Learned estimates of DFT results for real and hypothetical materials (not first-principles results).

ML-DFT (PBEsol) predicts that the (102) surface of Ti2TaS2N (Amm2) has an E_vac − EF of 3.88 eV.